A machine-learned model estimated all of the following values to approximate the stated functional; they are not calculations or measurements. Some random noise has been added.

The interface segregation energy that ML-r2SCAN assigns to a substitutional Ga atom at the interface between Sc₃In and Si (110) (remark: an idealized interface) is about -1.1 eV.
Within ML-r2SCAN, the bulk-to-interface segregation energy for Hf₅Si₃ on Ge (100) with substitutional S on the Ge site at the interface (remark: an idealized interface) comes to about -4.0 eV.
ML-r2SCAN | the IrO₂ (rutile type)/SiGe (100) interface with one Zr atom in an interstitial position (remark: an idealized interface) | minimum segregation energy (interface minus semiconductor interior, at the most favourable site) | -3.0 eV
The ML-r2SCAN data give the solute segregation energy (energy with the dopant at its preferred interface site less that with it in the semiconductor) for interstitial W at an interface site in the TaS₂ (relaxed from COD 9007815)/Si (100) stack (remark: an idealized interface) as about -2.1 eV.
The ML-r2SCAN segregation energy (dopant energy at the best interface site minus that inside the semiconductor) for the TaPd₃/Ge (100) heterointerface hosting the Hf interstitial (remark: an idealized interface) is -2.34 eV.
This section concerns an extra Ni atom between lattice sites at the interface of Cu on Si (110) (remark: an idealized interface), whose dopant segregation energy (best interface site relative to the semiconductor interior, negative if the interface is preferred) in ML-r2SCAN is about -1.2 eV.
The entry for a single Cu interstitial at the interface between HfN and Si (110) (remark: an idealized interface) records the ML-r2SCAN interface segregation energy (referenced to the dopant inside the semiconductor, negative if the best interface site attracts it) as about -1.7 eV.
